Formula; Space group; System; Functional; Remark; Result
amorphous Si67Ge21Zr12 oxide; -; -; ML-r2SCAN meta-GGA; a learned potential made the glass; static relative permittivity ε_r 5.06
Rb3OI; Pm-3m; interstitial I; ML-r²SCAN+rVV10 with HSE06 band edges; further charges may be stable; (0/-1) level relative to the valence band maximum 0.83 eV
orthorhombic Co2NaPt; Cmcm, no. 63; (110)-oriented surface; ML-r2SCAN meta-GGA; -; workfunction 2.91 eV
triclinic AuNi7PtSbSi; P-1, no. 2; -; ML-r2SCAN meta-GGA; -; E_f -0.14 eV atom⁻¹
amorphous Zr37As18Se45 (at.%); -; -; ML-r²SCAN with HSE06's shift; "a learned potential made the glass; this method failed a lab check"; predicted E_Tauc 1.99 eV
monoclinic F4GaLi; P2/m, no. 10; (100)-oriented surface; ML-r²SCAN+rVV10; -; surface energy 0.45 J m-2
Fm-3m Al(111) on Pna21 ZnSiN2(010), fit 2; -; -; ML-r²SCAN+rVV10; this method failed a lab check; work of separation 1.99 J m-2
amorphous As85Y15 oxide; -; -; ML-r²SCAN+rVV10; a learned potential made the glass; formation energy E_f -1.82 eV atom⁻¹
CoClTe; Cc; -; ML-r²SCAN+U; -; bulk modulus B_0 27.3 GPa
Ce2HfSiN5; Cmc21; -; ML-r2SCAN meta-GGA; -; E_f -1.69 eV atom⁻¹
ZrNbWN5; C2/m; -; ML-r2SCAN meta-GGA; -; ε_elec from r2SCAN 9.2
InSnS; P21/m; -; ML-HSE06 hybrid DFT; -; predicted bandgap 0.00 eV
I4/mmm Bi2O2Te(101) on I-43d Bi4Ge3O12(110); -; -; ML-r²SCAN+rVV10; this method failed a lab check; work of separation 0.76 J m-2
orthorhombic BiCuLa5Li; Fmmm, no. 69; -; ML-DFT (PBEsol); -; E_f -0.27 eV atom⁻¹
YN(100) [Fm-3m] on ZnO(10-10) [P63mc]; -; -; ML-r²SCAN+rVV10 with HSE06 band edges; -; VBM of YN relative to ZnO 1.80 eV
Sc2RuSnC; P4/mmm; neutral C vacancy, C-rich; ML-r2SCAN meta-GGA; -; ΔE_f 0.84 eV